Rough figures, taken from calculations and perturbed at random

At the approximate DFT-HSE06 level, the Si_{Hf}-N_{i} complex in baddeleyite-type HfO2 (remark: N_i can rearrange into a lower defect) shows a complex binding energy (Si_{Hf}^0 + N_{i}^- → (Si_{Hf}-N_{i})^-, energy cost of separating the pair) of 1.57 eV.

According to approximate DFT-HSE06, the La_{Hf}-Y_{Zr} complex in ZrHfO4 in Pc, no. 7 (chemically ordered alloy) (remark: the host may rearrange around La_Hf–Y_Zr(+1); the host may rearrange around La_Hf(+1)) has a complex binding energy (La_{Hf}^+ + Y_{Zr}^0 → (La_{Hf}-Y_{Zr})^+, energy cost of separating the pair) of 0.57 eV.

At the approximate DFT-HSE06 level, the Ga_{Ge}-Si_{Ge} complex in rutile GeO2 shows a complex binding energy (Ga_{Ge}^- + Si_{Ge}^0 → (Ga_{Ge}-Si_{Ge})^-, energy cost of separating the pair) of 0.02 eV.

At the approximate DFT-HSE06 level, the F_{O}-Si_{Y} complex in cubic Y2O3 in Ia-3, no. 206 shows a complex binding energy (F_{O}^+ + Si_{Y}^+ → (F_{O}-Si_{Y})^2+, energy cost of separating the pair) of 0.53 eV.

At the approximate DFT-HSE06 level, C on O's site next to Fe on Ga's site in beta-Ga2O3 in C2/m (remark: the host may rearrange around C_O–Fe_Ga(+5); C_O–Fe_Ga(+5) may not be converged) shows a complex binding energy (C_{O}^4+ + Fe_{Ga}^+ → (C_{O}-Fe_{Ga})^5+, energy cost of separating the pair) of 1.85 eV.